{"formula": "CaMg10Al4GaPd3", "sg": "C2/m", "xc": "ML-DFT (r2SCAN)", "K/G": 1.72}
{"formula": "NbNi2SeTe", "sg": "Pnma, orthorhombic", "xc": "ML-r2SCAN+rVV10", "K/G": 1.95}